According to ML-r2SCAN+rVV10, ordered Nd2Te0.5S2.5 (space group C2) has a G of 29.6 GPa.
At the ML-r²SCAN level, the (010) SrWON2 surface (space group Pna21) shows an E_vac − E_VBM of 4.96 eV.
At the ML-r2SCAN with hybrid band edges level, an a-B0.6Y0.4O1.29N0.14/gallium nitride gate stack (remark: a learned potential made the glass; this method failed a lab check) shows an electron injection barrier of 2.84 eV.
According to ML-r²SCAN, Mg4Zr2Ga2Ni5Pd (space group P4/nmm) has an intrinsic resistivity at 300 K of 27.8 uOhm cm.
According to ML-r²SCAN, AgRu2(P2O7)2 (space group P-1) has a Drude plasma frequency of 0.72 eV.
At the ML-HSE level, Si25.4La6.7Y5.2O50.1N12.5 glass (remark: a learned potential made the glass) shows a predicted band gap including tail states of 4.70 eV.
According to ML-r²SCAN, a Ca3Rh electrode on a-ZrO2 (remark: a learned potential made the glass; this method failed a lab check) has an effective metal work function of 3.56 eV.
According to ML-r²SCAN, Rb4Pa3NbO12 (space group Im-3m) has an effective hole mass of 1.60 mₑ.